Surrogate-model predictions

Calculations on a complex of Na replacing Ga and In replacing Ga (NaGa–InGa) in gallium(III) arsenide with ML-estimated DFT-HSE06 yield a binding energy (positive if they attract) (In_Ga(0) + Na_Ga(0) → In_Ga–Na_Ga(0)) of 0.06 eV.
Calculations on a complex of interstitial Be and interstitial Be (Be_i–Be_i) in gallium(III) nitride with surrogate DFT-HSE06 yield a binding energy (positive if they attract) (Fermi level at mid-gap) of -1.53 eV.
Calculations on a complex of Cl replacing O and Ba replacing Cu (ClO–BaCu) in dicopper oxide (#224) with ML-predicted DFT-HSE06 yield a binding energy (positive if they attract) (Ba_Cu(+1) + Cl_O(+1) → Ba_Cu–Cl_O(+2)) of -0.3 eV.
Calculations on a complex of Si replacing Cd and Br replacing Te (SiCd–BrTe) in cadmium(II) telluride with ML-predicted DFT-HSE06 yield a binding energy (positive if they attract) (Fermi level at mid-gap) of -0.56 eV.
With ML-DFT-HSE06, we obtain for a complex of interstitial H and N replacing S (H_i–N_S) in zinc-blende ZnS (#216) a binding energy (positive if they attract) (N_S(-1) + H_i(+1) → N_S–H_i(0)) of 2.14 eV.
Calculations on a complex of interstitial Fe and S replacing O (Fe_i–S_O) in alpha-quartz silicon dioxide (#154) with ML-estimated DFT-HSE06 yield a binding energy (positive if they attract) (between neutral defects) of 0.33 eV.
With estimated DFT-HSE06, we obtain for a complex of interstitial Co and P replacing S (Co_i–P_S) in molybdenite (molybdenum(IV) sulfide) (#194) a binding energy (positive if they attract) (P_S(-1) + Co_i(+1) → P_S–Co_i(0)) of 0.64 eV.
With ML-DFT-HSE06, we obtain for Be on Y's site next to Sr on Y's site in cubic Y2O3 (Ia-3) a binding energy (positive if they attract) (Be_Y(+1) + Sr_Y(0) → Be_Y–Sr_Y(+1)) of 1.22 eV.
Calculations on a complex of Ta replacing La and Sr replacing La (TaLa–SrLa) in hexagonal lanthanum(III) oxide (#164) with estimated DFT-HSE06 yield a binding energy (positive if they attract) (Sr_La(-1) + Ta_La(+2) → Sr_La–Ta_La(+1)) of 0.44 eV.
With ML-DFT-HSE06, we obtain for a complex of interstitial N and B replacing Sn (N_i–B_Sn) in tetragonal stannous oxide a binding energy (positive if they attract) (Fermi level at mid-gap) of 1.35 eV.
With ML-predicted DFT-HSE06, we obtain for a complex of interstitial H and interstitial Be (H_i–Be_i) in β-trisilicon tetranitride a binding energy (positive if they attract) (between neutral defects) of 2.25 eV.
Calculations on a complex of interstitial Cr and Bi at a substitutional site (Cr_i–Bi_Si) in elemental silicon with surrogate DFT-HSE06 yield a binding energy (positive if they attract) (between neutral defects) of 0.26 eV.
With estimated DFT-HSE06, we obtain for a complex of an O interstitial and C replacing O (O_i–C_O) in corundum (aluminium oxide) a binding energy (positive if they attract) (C_O(+4) + O_i(0) → C_O–O_i(+4)) of 3.9 eV.
With ML-predicted DFT-HSE06, we obtain for Ti on Al's site next to interstitial Fe in wurtzite AlN (P63mc) a binding energy (positive if they attract) (Ti_Al(+1) + Fe_i(0) → Ti_Al–Fe_i(+1)) of 0.58 eV.
With surrogate DFT-HSE06, we obtain for interstitial Mn next to interstitial O in zinc-blende SiGe (F-43m) (an ordered alloy) a binding energy (positive if they attract) (Fermi level at the valence band's top) of 0.48 eV.
Calculations on Cl on O's site next to interstitial vanadium (V, which isn't a vacancy) in monoclinic ZrO2 (P21/c) with ML-estimated DFT-HSE06 yield a binding energy (positive if they attract) (Cl_O(+3) + vanadium_i(+3) → Cl_O–vanadium_i(+6)) of -1.17 eV.
With surrogate DFT-HSE06, we obtain for a complex of Se replacing Te and F replacing Te (SeTe–FTe) in zinc telluride a binding energy (positive if they attract) (F_Te(+1) + Se_Te(0) → F_Te–Se_Te(+1)) of 0.17 eV.
With estimated DFT-HSE06, we obtain for a complex of a Zr interstitial and Te replacing O (Zr_i–Te_O) in ordered Hf0.5Zr0.5O2 (#7) (ordered alloy phase) a binding energy (positive if they attract) (Te_O(0) + Zr_i(-1) → Te_O–Zr_i(-1)) of 0.77 eV.
With ML-predicted DFT-HSE06, we obtain for Fe on Si's site next to a vacancy of Si in HfSiO4 (I41/amd) a binding energy (positive if they attract) (Fe_Si(+2) + v_Si(0) → Fe_Si–v_Si(+2)) of 0.54 eV.
Calculations on a complex of interstitial H and Hf replacing Si (H_i–Hf_Si) in sinoite (disilicon dinitride oxide) with ML-predicted DFT-HSE06 yield a binding energy (positive if they attract) (Hf_Si(-2) + H_i(-1) → Hf_Si–H_i(-3)) of -0.4 eV.
Calculations on H on Ge's site next to S on Ge's site in diamond-cubic Ge (Fd-3m) with ML-predicted DFT-HSE06 yield a binding energy (positive if they attract) (H_Ge(-3) + S_Ge(+2) → H_Ge–S_Ge(-1)) of 1.65 eV.
With ML-DFT-HSE06, we obtain for a vacancy of Ti next to interstitial Cr in anatase TiO2 (I41/amd) a binding energy (positive if they attract) (v_Ti(0) + Cr_i(+4) → v_Ti–Cr_i(+4)) of 1.96 eV.
Calculations on a complex of Bi at a substitutional site and B at a substitutional site (BiC–BC) in diamond (carbon) with estimated DFT-HSE06 yield a binding energy (positive if they attract) (B_C(-1) + Bi_C(0) → B_C–Bi_C(-1)) of 0.24 eV.
With ML-predicted DFT-HSE06, we obtain for Br on Si's site next to Si on C's site in 4H-SiC (P63mc) a binding energy (positive if they attract) (Br_Si(+3) + Si_C(0) → Br_Si–Si_C(+3)) of 1.08 eV.
With ML-DFT-HSE06, we obtain for a complex of Se replacing O and P replacing Hf (SeO–PHf) in monoclinic hafnium dioxide (#14) a binding energy (positive if they attract) (Fermi level at the conduction band's bottom) of 1.5 eV.
With ML-predicted DFT-HSE06, we obtain for a complex of interstitial K and Ag replacing Zn (K_i–Ag_Zn) in zinc(II) oxide a binding energy (positive if they attract) (Ag_Zn(0) + K_i(+1) → Ag_Zn–K_i(+1)) of 0.34 eV.
Calculations on a complex of interstitial F and Ga replacing Zr (F_i–Ga_Zr) in zircon (ZrSiO4) with estimated DFT-HSE06 yield a binding energy (positive if they attract) (Ga_Zr(0) + F_i(0) → Ga_Zr–F_i(0)) of 1.5 eV.
Calculations on Cu on In's site next to Te on P's site in zinc-blende InP (F-43m) with ML-DFT-HSE06 yield a binding energy (positive if they attract) (Cu_In(-2) + Te_P(+1) → Cu_In–Te_P(-1)) of 1.03 eV.
Calculations on a complex of Sr replacing Ge and Cd replacing Ge (SrGe–CdGe) in argutite (germanium oxide) with ML-predicted DFT-HSE06 yield a binding energy (positive if they attract) (Cd_Ge(0) + Sr_Ge(0) → Cd_Ge–Sr_Ge(0)) of 1.44 eV.
Calculations on a complex of Y replacing Ga and antisite In on the O sublattice (YGa–InO) in indium gallium zinc oxide (#10) (ordered alloy phase) with ML-predicted DFT-HSE06 yield a binding energy (positive if they attract) (Fermi level at the valence band's top) of 0.73 eV.
With ML-estimated DFT-HSE06, we obtain for a complex of C replacing O and Al replacing Sn (CO–AlSn) in rutile stannic oxide (#136) a binding energy (positive if they attract) (Al_Sn(-1) + C_O(+4) → Al_Sn–C_O(+3)) of 2.7 eV.
Calculations on a complex of the Ga vacancy and Sc replacing Ga (VGa–ScGa) in beta-gallia (#12) with estimated DFT-HSE06 yield a binding energy (positive if they attract) (Sc_Ga(0) + v_Ga(-3) → Sc_Ga–v_Ga(-3)) of 0.17 eV.